Y2CoAgN (space group P4/mmm) by ML-DFT-r2SCAN => fraction of incident sunlight absorbed by an opaque specimen 49.6 %
Al6Cr7Co21Sn18 (space group P1, No. 1) by ML-DFT-r2SCAN => unscreened Drude plasma frequency ħω_p 1.60 eV
Np2H2SeS (space group P-3m1, No. 164) by ML-r2SCAN shifted to the HSE06 gap => optical birefringence (λ → ∞) 0.102
Li2V(AsO4)F2 (space group P2_1/m, No. 11) by ML-r2SCAN+U => density 3.65 g/cm³
CaPdPt2Si (space group P4/mmm, No. 123) by ML-DFT-r2SCAN => reflectivity for light of wavelength 633 nm 57.2 %
AgVAs2Se6 (space group P1, No. 1) by ML-r2SCAN+rVV10 and HSE06 => max. longitudinal piezo voltage constant g 86 mV m/N
LaPd2ZnSi (space group I-4m2, No. 119) by ML-DFT-r2SCAN => 700–1350 nm absorption cross section per volume of a sphere in water in the small-particle limit 5.54 μm²/μm³
BeMgSi2As4 (space group I-4) by ML-DFT-r2SCAN => below-gap reflectance 0.259